The numbers that follow are not calculations or measurements: all are machine-learned estimates of what the specified method would give. Some random noise has been added.

Our surrogate r2SCAN estimate of the solute segregation energy (energy with the dopant at its preferred interface site less that with it in the semiconductor) for Cl at an interstitial site at the interface that Si(111) forms with Mo (remark: an idealized interface) is -1.32 eV.
In the surrogate HSE06 description of a single Cd atom replacing Ge directly beside Al substituting for Ge in SiGe (F-43m), the neutral-pair binding energy is 0.98 eV.
Going by surrogate r2SCAN, the interfacial work of separation for the Zn(0001)/FeB-type HfSi(111) stack with S at an areal density of 5.2 nm^-2 between the layers (remark: not checked against measurements) should be 0.55 J/m2.
Turning to the 1NN complex of Sb on the As sublattice with the Cu interstitial in In0.5Ga0.5As, with In and Ga in alternate (001) planes (the real alloy is mostly random), the surrogate HSE06 neutral-pair binding energy amounts to 0.2 eV.
